| formula | space group | system | method | remark | result |
|---|---|---|---|---|---|
| CdAu2O4 | Fddd | - | ML-r2SCAN meta-GGA | - | universal anisotropy index (5G_V/G_R + K_V/K_R − 6) 2.82 |
| orthorhombic Ca2LaMoO5N | No. 36 | - | ML-r2SCAN shifted to the HSE06 gap | - | refractive-index anisotropy at 589 nm 0.084 |
| monoclinic Y3Tl2BiO7F4 | No. 8 | - | ML-r2SCAN+rVV10 | - | Young modulus 133 GPa |
| orthorhombic Sc2PdPtZn4 | No. 38 | - | ML-r2SCAN meta-GGA | - | imaginary part of the interband dielectric function at 5 eV 7.52 |
| Zn3PoO6 | R3 | - | ML-r2SCAN meta-GGA | - | m_dh* 6.9 mₑ |
| orthorhombic Ba2Pd9Sb | No. 65 | - | ML-r2SCAN meta-GGA | - | imaginary part of the interband dielectric function at 1 eV 31.9 |
| hexagonal Sr3PdAl3Ge2 | No. 189 | - | ML-r2SCAN meta-GGA | - | transverse sound velocity 2.83 km s⁻¹ |
| CoWO3(SeO4) | P21 | - | ML-r2SCAN+U+rVV10 | - | magnetic polarization J 0.001 T |
| Ba4HfTi3O12 | R-3m | - | ML-r2SCAN meta-GGA | - | transverse sound velocity 3.34 km s⁻¹ |
| hexagonal Sr2Fe12Si7 | No. 174 | - | ML-r2SCAN meta-GGA | - | universal anisotropy index (5G_V/G_R + K_V/K_R − 6) 0.62 |
| monoclinic Y4Fe3C5 | No. 12 | - | ML-r2SCAN meta-GGA | - | ħω_p (max) 1.71 eV |
| triclinic Ba3TaP3O | No. 1 | - | ML-r2SCAN+rVV10 | - | single-crystal elastic constant C11 67 GPa |
| hexagonal IrAu6Sn | No. 187 | - | ML-r2SCAN meta-GGA | - | σ_abs/V for a small spherical nanoparticle in water at λ = 400–700 nm 17.9 μm²/μm³ |
| P63/mmc MoS2(0001) on Cc Ga2Se3(010) | - | - | ML-r2SCAN+rVV10 | - | potential step due to the interface dipole -0.04 eV |
| tetragonal Y2GeS | No. 141 | - | ML-r2SCAN meta-GGA | - | ρλ along the worst axis 84 ×10⁻¹⁶ Ω m² |
| amorphous 36.1Ta2O5–28.6GeO2–27.2ZrO2–8.2BaO (mol%) | - | - | ML-r2SCAN with HSE06's shift | a learned potential made the glass; this method failed a lab check | refractive index at 633 nm 2.008 |
| YHo7NbGe7TeMo7 | P1 | - | ML-r2SCAN meta-GGA | - | P-wave velocity V_P 4.68 km s⁻¹ |
| monoclinic In2Cu9Ag5C6 | No. 11 | - | ML-r2SCAN meta-GGA | - | unscreened Drude plasma frequency ħω_p 4.10 eV |
| Al5As3Se2S | Pmm2 | at 300 K | ML-r2SCAN meta-GGA | - | phonon thermal conductivity 19.4 W/(m K) |
| monoclinic Ca2SiF8 | No. 12 | - | ML-r2SCAN meta-GGA | - | E_coh per atom 5.38 eV atom⁻¹ |
| monoclinic Mg3GeSbN5 | No. 4 | - | ML-r2SCAN+rVV10 | - | m*_DOS (electrons) 0.27 mₑ |
| monoclinic La2CuSn2 | No. 12 | - | ML-r2SCAN meta-GGA | - | imaginary part of the interband dielectric function at 0.5 eV 29.3 |
| tetragonal ScPd9Al2 | No. 123 | - | ML-r2SCAN meta-GGA | - | density of states at the Fermi energy 0.69 per eV per atom |
| Rb2NiS2 | Immm | - | ML-r2SCAN meta-GGA | - | r2SCAN gap without SOC 1.16 eV |